Machine-learning estimates for known or invented materials

We ran an ML model of a learned potential on a-Ge17.5Al11.7Y7.3O63.5 and found that its density is 3.8 g/cm³.

When amorphous As18Ge5Te77 is calculated with an ML model of a learned potential, the density is 5.6 g/cm³.

When amorphous Sb26Si11Se63 is calculated with an ML model of a learned potential, the density is 4.5 g/cm³.

We ran an ML model of a learned potential on a-Si19.1Al12Ta4.1Sr2.2O50N12.5 and found that its density is 3.4 g/cm³.

We ran an ML model of a learned potential on a-Al26.8Sr10.3Si4.1O58.8 and found that its density is 3.3 g/cm³.

When a-GaGeAsS (atomic ratio Ga:Ge:As:S = 29:18:12:41) is calculated with an ML model of a learned potential, the density is 3.8 g/cm³.

We ran an ML model of a learned potential on a-GeSiSbSe (atomic ratio Ge:Si:Sb:Se = 17:18:11:54) and found that its density is 4.0 g/cm³.

We ran an ML model of a learned potential on a-AsS (atomic ratio As:S = 7:93) and found that its density is 2.1 g/cm³.

We ran an ML model of a learned potential on a-Te28.8Y4.9Sc4.2O43.4N18.6 and found that its density is 4.8 g/cm³.

We ran an ML model of a learned potential on a-Si26Ti7.3O66.7 and found that its density is 2.4 g/cm³.

When a-SiTeS (atomic ratio Si:Te:S = 7:65:28) is calculated with an ML model of a learned potential, the density is 4.8 g/cm³.

When a-GeSiSeS (atomic ratio Ge:Si:Se:S = 39:17:16:28) is calculated with an ML model of a learned potential, the density is 3.3 g/cm³.

We ran an ML model of a learned potential on a-AsSbSe (atomic ratio As:Sb:Se = 47:28:25) and found that its density is 5.1 g/cm³.

We ran an ML model of a learned potential on amorphous As76Al19Ta5 oxide and found that its density is 3.6 g/cm³.

When a-SiAsTeS (atomic ratio Si:As:Te:S = 18:8:49:25) is calculated with an ML model of a learned potential, the density is 4.0 g/cm³.

We ran an ML model of a learned potential on a-Si34.1Al2.6O45.6N17.7 and found that its density is 2.5 g/cm³.

We ran an ML model of a learned potential on a-GeSbS (atomic ratio Ge:Sb:S = 11:12:77) and found that its density is 2.8 g/cm³.

When a-Si30.4La7.6O41.5N20.5 is calculated with an ML model of a learned potential, the density is 3.5 g/cm³.

When a-GeSiSe (atomic ratio Ge:Si:Se = 24:8:68) is calculated with an ML model of a learned potential, the density is 3.7 g/cm³.

We ran an ML model of a learned potential on a-Si30.8Mg7.2O48.3N13.6 and found that its density is 2.5 g/cm³.

When a-GeAsSbTeSe (atomic ratio Ge:As:Sb:Te:Se = 27:13:14:38:8) is calculated with an ML model of a learned potential, the density is 5.4 g/cm³.

When a-Si19.2Al15.6Y1.4O63.8 is calculated with an ML model of a learned potential, the density is 2.5 g/cm³.

When a-SiAsSbTeSe (atomic ratio Si:As:Sb:Te:Se = 10:35:16:24:15) is calculated with an ML model of a learned potential, the density is 4.9 g/cm³.

We ran an ML model of a learned potential on amorphous Al65Si29La6 oxynitride with 35% N and found that its density is 3.2 g/cm³.

When a-Te17.8Sr11.6Al9.3O61.2 is calculated with an ML model of a learned potential, the density is 4.3 g/cm³.

We ran an ML model of a learned potential on amorphous Si65Sr20Ta15 oxide and found that its density is 3.6 g/cm³.

We ran an ML model of a learned potential on a-SiAsSe (atomic ratio Si:As:Se = 6:24:70) and found that its density is 4.0 g/cm³.

We ran an ML model of a learned potential on a-Si24.3Sc7.7Al3.2O64.9 and found that its density is 2.5 g/cm³.

When amorphous Ga58Sb12Se30 is calculated with an ML model of a learned potential, the density is 4.9 g/cm³.

When amorphous Ti44Al41Si15 oxide is calculated with an ML model of a learned potential, the density is 3.4 g/cm³.

We ran an ML model of a learned potential on amorphous Sb90Mg10 oxynitride with 18% N and found that its density is 5.0 g/cm³.

We ran an ML model of a learned potential on a-GeSbSe (atomic ratio Ge:Sb:Se = 15:8:77) and found that its density is 4.3 g/cm³.